Surrogate-model predictions

| compound | symmetry | case | method | result |
|---|---|---|---|---|
| AlN | - | C-Ni pair (C_N–Ni_i) | ML-estimated HSE06 hybrid DFT | binding energy (positive if they attract) (C_N(0) + Ni_i(+2) → C_N–Ni_i(+2)) 1.03 eV |
| rutile SnO2 | P42/mnm, no. 136 | Mg-vacancy pair (Mg_Sn–V_O) | ML-estimated HSE06 hybrid DFT | binding energy (positive if they attract) (between neutral defects) 5.06 eV |
| diamond (C) | - | Bi-Ru pair (Bi_C–Ru_C) | surrogate HSE06 hybrid DFT | binding energy (positive if they attract) (Bi_C(-1) + Ru_C(0) → Bi_C–Ru_C(-1)) 2.63 eV |
| GaSb | - | Mn-vacancy pair (Mn_Ga–V_Sb) | ML-HSE06 hybrid DFT | binding energy (positive if they attract) (Fermi level at the valence band's top) 0.56 eV |